ML estimates for possibly hypothetical materials (not calculations):

crystal, space group, theory, result
monoclinic MoO₂(10-1)/LaCuO₂(01-12) interface, -, ML-r2SCAN+rVV10, interface dipole (ID) 1.4 eV
EuScAl2Ga2Au5, F-43m, ML-r²SCAN, maximum on-site magnetic moment 7 μB